LaPdZnGe<sub>2</sub> (space group I-4m2, #119); ML-r²SCAN; plasma energy: 4.34 eV
MnNi<sub>2</sub>Zr (space group C2/m, #12), (001) facet; ML-r²SCAN; surface energy: 2.00 J/m²
amorphous La77Al23 oxide; ML-r2SCAN with HSE06's shift (remark: a learned potential made the glass; this method failed a lab check); estimated E<sub>g</sub> (Tauc): 5.17 eV
K<sub>2</sub>Y<sub>4</sub>Ga<sub>4</sub>CuAgSe<sub>11</sub> (space group Pmma, #51), (112) facet, from the bulk band edges; ML-r²SCAN; ionization potential (IP): 4.36 eV
carbon (space group P6<sub>3</sub>/mmc, #194), dilute substitutional nitrogen atom (N<sub>C</sub>); ML-r2SCAN+rVV10; ΔH<sub>sol</sub> (elemental solute reference): 1.02 eV
SiC(111)B (F-43m)/BaCu<sub>2</sub>S<sub>2</sub>(001); ML-r2SCAN+rVV10 with HSE06 band edges; ΔE<sub>v</sub> (SiC relative to BaCu<sub>2</sub>S<sub>2</sub>): -0.72 eV
Al<sub>2</sub>GeO<sub>5</sub> (space group Pnma, #62), (101) facet; ML-r²SCAN; ionization potential (IP): 7.81 eV
amorphous As–Sb–S (39 at.% As, 21 at.% Sb and 40 at.% S); ML-r2SCAN+rVV10 (remark: a learned potential made the glass); formation energy: -0.04 eV/atom